Rough figures, taken from calculations and perturbed at random

α-Al2O3, nearest-neighbor pair of a missing Al atom and N at an O site | approximate HSE06 (remark: N_O–v_Al can rearrange into a lower defect) | E(0/-1) − E_VBM 2.6 eV